Estimates, from a fitted model

# ML-estimated C_12 [GPa]
BrCuF, 24.4
cubic Mg$_{0.75}$Ca$_{0.25}$ (Fm-3m), 19.1
Ge$_{9.78}$Si$_{0.25}$Co$_{2.84}$, 54
cubic Sb$_7$Ti$_3$ (Im-3m), 46.2
ZnP, 47.8
Na3LaZn5, 20.5
cubic In$_{0.8}$Co$_{6.32}$Si$_{0.044}$Ta$_{0.836}$ (Pm-3m), 156
Y$_2$Se$_3$ (yttrium(III) selenide), 30.8
BiAs$_{0.8}$P$_{0.2}$, 29.6
AgLu, 63
BaCsF$_3$, 23.2
MnNb, 58
Lu$_{20}$Pt$_{11}$, 66
Yb2W2Se7, 29.6
Br$_7$Cs$_2$P, 8.2
TiSiO$_4$ (titanium orthosilicate), 88